Predictions of a model fitted to DFT for known or invented materials (not calculations):

Compound	Space group	System	Method	Result
RbHfAsSe	P21/m	-	ML-HSE06+D3	predicted VBM–CBM gap 0.74 eV
C8 Sc7 V1	Fm-3m	carbon diffusion via vacancies, path: the easiest	ML-r2SCAN on a learned potential's paths	diffusion barrier 2.38 eV